A fitted model's guesses (not calculations):

Calculations on Mo(110) on WO3(010) (monoclinic tungsten trioxide structure) with ML-r2SCAN+rVV10 with HSE06 band edges yield an n-type barrier height of -0.13 eV.
With ML-r²SCAN, we obtain for amorphous Hf0.72Sc0.24Zr0.04O0.979N0.6 (remark: a learned potential made the glass) an εs of 23.9.
Calculations on the interface of Ge0.0625Si0.9375 with Si0.6875Ge0.28125Sn0.03125, coherently strained to (001)-oriented Si0.125Ge0.875 with ML-HSE06+SOC (remark: this method failed a lab check) yield a band offset CBM(Si0.6875Ge0.28125Sn0.03125) − CBM(Si0.9375Ge0.0625) of 0.26 eV.
With ML-HSE, we obtain for C6H9NS6 (Cc) a predicted electronic band gap of 3.05 eV.
Calculations on a V_La[0] center in intermetallic La3Pd4 (R-3) (La-rich limit) with ML-r²SCAN yield an E_form of 2.69 eV.
With ML-r2SCAN with HSE06 band edges, we obtain for a P_Pa center in barium protactinium phosphide (Ba2PaP3) (C2/m) (remark: further charges may be stable) a (0/-1) CTL above the VBM of 0.92 eV.
With ML-r²SCAN, we obtain for Ca3Yb4Sn6Rh10Au (P4mm) a ΔHf of -0.75 eV/atom.
With ML-r²SCAN, we obtain for (Ba,Ga)Ox-inserted amorphous SiO2/HfO2 (inserted cations: 75% Ba, 25% Ga) (remark: a learned potential made the glass; this method failed a lab check; the HfO2 is largely crystalline) a Vth shift of -1.064 V.
Calculations on intermetallic ZrNiPt4 (Pmma) with ML-r²SCAN yield a plasma energy ħω_p of 3.33 eV.
Calculations on amorphous As59Ti41 oxide with ML-r2SCAN+rVV10 (remark: a learned potential made the glass) yield an elastic modulus (E) of 62 GPa.
Calculations on Ni(001) on Ca-ended CaZrO3(010) (orthorhombic perovskite structure) with ML-r2SCAN+rVV10 (remark: this method failed a lab check) yield a work of separation (WoS) of 1.52 J/m².
With ML-r²SCAN, we obtain for intermetallic Ag6Zr5Mg (Immm) a plasma energy ħω_p of 2.93 eV.
With an ML model of the study of adsorption in HSE06+D4 (starting from r2SCAN's structures), we obtain for a (101) slab of ZrGa2SiGe (Pm) an energy of adsorption of hydrogen from D4-corrected HSE06 of -0.38 eV.
With ML-HSE06 with spin-orbit coupling where it matters, over all directions, we obtain for barium scandium hafnium selenide (BaSc2Hf4Se12) (P-31m) (carriers: electrons) an effective mass of electrons of 0.75 m_0.
Calculations on the (11-20) surface of Sr2PdIr6 (P-3m1) with ML-r²SCAN yield a work function φ of 3.85 eV.
With ML-r2SCAN+rVV10 with HSE06 band edges, we obtain for Au(001) on a MgF2(101) (rutile type) substrate an n-type barrier height of 3.82 eV.
With ML-r2SCAN+rVV10, we obtain for Y(0001) on a CaF2(111) (fluorite type) substrate (remark: this method failed a lab check) a work of separation (WoS) of 0.69 J/m².
Calculations on the a-Hf0.6B0.4O1.31N0.33–GaN interface with ML-r2SCAN with hybrid band edges (remark: a learned potential made the glass; this method failed a lab check) yield an electron injection barrier of 2.07 eV.
Calculations on SrSnO3/Ba0.5Sr0.5TiO3 on SrTiO3(001) with an ML model of a dielectric-dependent hybrid+SOC (remark: this method failed a lab check) yield a band offset CBM(Ba0.5Sr0.5TiO3) − CBM(SrSnO3) of -0.37 eV.
Calculations on amorphous C48H29N12B11 (2.600 g/cm3) with ML-r2SCAN+rVV10 (remark: a learned potential made the glass) yield an E_form of 0.12 eV/atom.
Calculations on lithium titanium bromide (Li2TiBr6) (R-3) with ML-HSE06+D3 yield a predicted electronic band gap of 2.66 eV.
With ML-r2SCAN with HSE06 band edges, we obtain for Zr on Al's site in AlVO4 (P-1) (in the growth that favours it most) (remark: further charges may be stable) a midgap formation energy of 0.39 eV.
With ML-r²SCAN, we obtain for intermetallic BaNi3Pd2 (P6/mmm) a ΔHf of -0.07 eV/atom.
With ML-r2SCAN+U, we obtain for SrVO(PO4) (C2/c) a K0 of 122 GPa.
Calculations on Cu2HgGeSeS3 (Pmn21) with ML-r2SCAN+rVV10 yield a predicted electronic band gap of 0.23 eV.
With ML-r2SCAN+rVV10, we obtain for CuZn(110) on a MgSiN2(100) (β-NaFeO2 type) substrate (remark: this method failed a lab check) a work of separation (WoS) of 1.77 J/m².
With ML-r²SCAN, we obtain for Fe65Mo10Si25 glass (at.%) (remark: a learned potential made the glass; the modulus is about 15% above a fully relaxed glass's) an elastic modulus (E) of 163 GPa.
With ML-HSE06+SOC, we obtain for the interface of GaAs with Si, coherently strained to (001)-oriented Si (remark: this method failed a lab check) a band offset VBM(GaAs) − VBM(Si) of 0.53 eV.
With ML-r²SCAN, we obtain for intermetallic MgPd2Ga (Cmcm) a plasma energy ħω_p of 6.56 eV.
With ML-r2SCAN+rVV10, we obtain for strontium nickel copper nitride (Sr2NiCuN) (P4/mmm) a plasma energy ħω_p of 3.50 eV.
Calculations on the (111) surface of Ti2ON2 (Fddd) with ML-r²SCAN yield a VBM depth below vacuum of 5.88 eV.
Calculations on thallium manganese hafnium sulfide (TlMnHfS3) (Cmcm) with ML-r²SCAN yield a plasma energy ħω_p of 2.05 eV.